ML-r2SCAN gives Ca$_{2}$Si$_{7}$O$_{16}$ (100) (P$\bar{4}$b2) an occupied surface-state energy relative to the VBM of 1.2 eV.
ML-r2SCAN predicts that pyrochlore bismuth pyrotitanate (311) has an occupied surface-state energy relative to the VBM of 0.21 eV.
ML-r2SCAN gives Y$_{16}$Bi$_{15}$MnO$_{48}$ (1$\bar{2}$1) (P1) an occupied surface-state energy relative to the VBM of 0.27 eV.
ML-r2SCAN predicts that K$_{2}$SrP$_{4}$O$_{12}$ (112) (I$\bar{4}$) has an occupied surface-state energy relative to the VBM of 0.8 eV.
ML-r2SCAN predicts that a (10$\bar{1}$4)-oriented surface of Ba$_{2}$CaWO$_{6}$ (barium calcium tungsten oxide) (R$\bar{3}$) has an occupied surface-state energy relative to the VBM of 0.45 eV.
ML-r2SCAN+U gives a (110)-oriented surface of CaH$_{2}$P$_{2}$O$_{7}$ (calcium dihydrogen pyrophosphate) (C2/c) an occupied surface-state energy relative to the VBM of 0.43 eV.
ML-r2SCAN+U gives CaFeGaO$_{4}$ (110) (Cmcm) an occupied surface-state energy relative to the VBM of 0.16 eV.
ML-r2SCAN gives the RbLi6Al2O6F (100) surface (Pnma) an occupied surface-state energy relative to the VBM of 0.6 eV.
ML-r2SCAN+U predicts that thortveitite-type manganese(II) diarsenate (010) has an occupied surface-state energy relative to the VBM of 0.18 eV.
ML-r2SCAN gives the (100) surface of Al2(CN2)3 (C2/m) an occupied surface-state energy relative to the VBM of 0.21 eV.
ML-r2SCAN predicts that the (100) surface of NaClO3 (Pnma) has an occupied surface-state energy relative to the VBM of 0.15 eV.
ML-r2SCAN gives BaSr$_{2}$ZnO$_{4}$ (001) (Cmcm) an occupied surface-state energy relative to the VBM of 0.32 eV.
ML-r2SCAN+U gives SrCaFeF$_{7}$ (010) (P2/c) an occupied surface-state energy relative to the VBM of 0.42 eV.
ML-r2SCAN+U gives the (001) surface of C3H7MnNO7 (P212121) an occupied surface-state energy relative to the VBM of 0.25 eV.
ML-r2SCAN+rVV10 gives BaYCuS$_{3}$ (001) (Cmcm) an occupied surface-state energy relative to the VBM of 0.28 eV.
ML-r2SCAN gives the (103) surface of Ba3Y2O6 (I4/mmm) an occupied surface-state energy relative to the VBM of 0.24 eV.